Estimated by a model fitted to DFT

Formula & System & Theory & Remark & Result \\
\hline
ZB InP & complex of Fe on the In site and a Co interstitial & estimated HSE06 & shallow levels aren't counted & +1/0 level, VBM-referenced 0.59 eV \\
2H-AlN & Si_N substitution beside a B_Al substitution & ML-estimated HSE06 & - & binding energy for E_F pinned at mid-gap 1.26 eV \\